Values estimated by a neural network for possibly hypothetical materials

Compound & Functional & Remark & Result \\
\hline
amorphous Al0.9Nd0.1O1.09N0.27 on GaN & ML-r2SCAN with hybrid band edges & a learned potential made the glass; this method failed a lab check; 4f levels left out & CBM of Al0.9Nd0.1O1.09N0.27 relative to GaN 2.08 eV \\
a-AlNdO3 gate dielectric on 4H-SiC & ML-r2SCAN with hybrid band edges & a learned potential made the glass; this method failed a lab check; 4f levels left out & CBM of AlNdO3 relative to 4H-SiC 0.71 eV \\
amorphous B0.7Pr0.3O1.5 on 4H-SiC & ML-r2SCAN with hybrid band edges & a learned potential made the glass; this method failed a lab check; 4f levels left out & CBM of B0.7Pr0.3O1.5 relative to 4H-SiC 1.97 eV \\
amorphous LuPrO3 on InAs & ML-r2SCAN with hybrid band edges & a learned potential made the glass; this method failed a lab check; 4f levels left out & CBM of LuPrO3 relative to InAs 3.17 eV \\
a-Sn0.8Er0.2O1.9 gate dielectric on 4H-SiC & ML-r2SCAN with hybrid band edges & a learned potential made the glass; this method failed a lab check; 4f levels left out & CBM of Sn0.8Er0.2O1.9 relative to 4H-SiC -1.72 eV \\
a-Ta0.8La0.2O2.3 gate dielectric on InGaAs2 & ML-r2SCAN with hybrid band edges & a learned potential made the glass; this method failed a lab check & CBM of Ta0.8La0.2O2.3 relative to InGaAs2 2.26 eV \\
a-Sn0.9Sc0.1S1.95 gate dielectric on InSb & ML-r2SCAN with hybrid band edges & a learned potential made the glass; this method failed a lab check & CBM of Sn0.9Sc0.1S1.95 relative to InSb 1.44 eV \\
amorphous Sm0.9Si0.1O1.55 on 4H-SiC & ML-r2SCAN with hybrid band edges & a learned potential made the glass; this method failed a lab check; 4f levels left out & CBM of Sm0.9Si0.1O1.55 relative to 4H-SiC 0.15 eV \\
a-Si0.8Al0.2O1.38N0.35 gate dielectric on single-layer WSe2 & ML-r2SCAN with hybrid band edges & a learned potential made the glass; this method failed a lab check & CBM of Si0.8Al0.2O1.38N0.35 relative to WSe2 1.91 eV \\
a-Al0.7La0.3O0.91N0.39 gate dielectric on single-layer WS2 & ML-r2SCAN with hybrid band edges & a learned potential made the glass; this method failed a lab check & CBM of Al0.7La0.3O0.91N0.39 relative to WS2 2.36 eV \\
a-Y2O3 gate dielectric on Ge & ML-r2SCAN with hybrid band edges, after melting in r2SCAN & this method failed a lab check & CBM of Y2O3 relative to Ge 2.39 eV \\
a-Si0.9Ba0.1O1.9 gate dielectric on single-layer MoSe2 & ML-r2SCAN with hybrid band edges & a learned potential made the glass; this method failed a lab check & CBM of Si0.9Ba0.1O1.9 relative to MoSe2 2.40 eV \\
amorphous Y0.9La0.1O1.5 on 4H-SiC & ML-r2SCAN with hybrid band edges & a learned potential made the glass; this method failed a lab check & CBM of Y0.9La0.1O1.5 relative to 4H-SiC -0.14 eV \\
a-Ho0.7Mg0.3O0.98N0.25 gate dielectric on 4H-SiC & ML-r2SCAN with hybrid band edges & a learned potential made the glass; this method failed a lab check; 4f levels left out & CBM of Ho0.7Mg0.3O0.98N0.25 relative to 4H-SiC -0.25 eV \\
a-La2Si2O7 gate dielectric on 4H-SiC & ML-r2SCAN with hybrid band edges & a learned potential made the glass; this method failed a lab check & CBM of La2Si2O7 relative to 4H-SiC 1.80 eV \\
a-Al0.8Si0.2O1.6 gate dielectric on InAlAs2 & ML-r2SCAN with hybrid band edges & a learned potential made the glass; this method failed a lab check & CBM of Al0.8Si0.2O1.6 relative to InAlAs2 2.20 eV \\
a-Sc0.9Al0.1O1.5 gate dielectric on Si3Ge & ML-r2SCAN with hybrid band edges & a learned potential made the glass; this method failed a lab check & CBM of Sc0.9Al0.1O1.5 relative to Si3Ge 1.92 eV \\
a-P0.8Ga0.2O2.3 gate dielectric on Si & ML-r2SCAN with hybrid band edges & a learned potential made the glass; this method failed a lab check & CBM of P0.8Ga0.2O2.3 relative to Si 3.37 eV \\
a-Si0.8P0.2O1.5 gate dielectric on GaN & ML-r2SCAN with hybrid band edges & a learned potential made the glass; this method failed a lab check & CBM of Si0.8P0.2O1.5 relative to GaN 4.19 eV \\
amorphous Al0.8Ti0.2O1.6 on 3C-SiC & ML-r2SCAN with hybrid band edges & a learned potential made the glass; this method failed a lab check & CBM of Al0.8Ti0.2O1.6 relative to 3C-SiC 1.81 eV \\
amorphous B2O3 on Si & ML-r2SCAN with hybrid band edges & a learned potential made the glass; this method failed a lab check & CBM of B2O3 relative to Si 3.71 eV \\
a-Zr0.7Mg0.3O1.7 gate dielectric on GaN & ML-r2SCAN with hybrid band edges & a learned potential made the glass; this method failed a lab check & CBM of Zr0.7Mg0.3O1.7 relative to GaN 1.51 eV \\
a-Si0.9Sm0.1O1.19N0.51 gate dielectric on single-layer MoS2 & ML-r2SCAN with hybrid band edges & a learned potential made the glass; this method failed a lab check; 4f levels left out & CBM of Si0.9Sm0.1O1.19N0.51 relative to MoS2 2.58 eV \\
a-Si0.6Ho0.4O1.8 gate dielectric on Si & ML-r2SCAN with hybrid band edges & a learned potential made the glass; this method failed a lab check; 4f levels left out & CBM of Si0.6Ho0.4O1.8 relative to Si 2.20 eV \\
a-Sc0.9Ta0.1O1.6 gate dielectric on 4H-SiC & ML-r2SCAN with hybrid band edges & a learned potential made the glass; this method failed a lab check & CBM of Sc0.9Ta0.1O1.6 relative to 4H-SiC 0.52 eV \\
a-Ga0.7Sc0.3O1.09N0.27 gate dielectric on single-layer WS2 & ML-r2SCAN with hybrid band edges & a learned potential made the glass; this method failed a lab check & CBM of Ga0.7Sc0.3O1.09N0.27 relative to WS2 0.70 eV \\
a-Zr0.8Mg0.2O1.54N0.17 gate dielectric on GaN & ML-r2SCAN with hybrid band edges & a learned potential made the glass; this method failed a lab check & CBM of Zr0.8Mg0.2O1.54N0.17 relative to GaN 1.19 eV \\
a-Ta0.6Ge0.4O2.3 gate dielectric on Ge & ML-r2SCAN with hybrid band edges & a learned potential made the glass; this method failed a lab check & CBM of Ta0.6Ge0.4O2.3 relative to Ge 1.84 eV \\
amorphous Sn0.8B0.2O1.38N0.35 on InAlAs2 & ML-r2SCAN with hybrid band edges & a learned potential made the glass; this method failed a lab check & CBM of Sn0.8B0.2O1.38N0.35 relative to InAlAs2 -0.30 eV \\
a-B0.6Sn0.4O1.24N0.31 gate dielectric on GaN & ML-r2SCAN with hybrid band edges & a learned potential made the glass; this method failed a lab check & CBM of B0.6Sn0.4O1.24N0.31 relative to GaN 1.19 eV \\
a-Lu0.9Ta0.1O1.6 gate dielectric on 4H-SiC & ML-r2SCAN with hybrid band edges & a learned potential made the glass; this method failed a lab check & CBM of Lu0.9Ta0.1O1.6 relative to 4H-SiC 0.20 eV \\
a-Zn0.6La0.4O1.2 gate dielectric on single-layer MoSe2 & ML-r2SCAN with hybrid band edges & a learned potential made the glass; this method failed a lab check & CBM of Zn0.6La0.4O1.2 relative to MoSe2 1.91 eV \\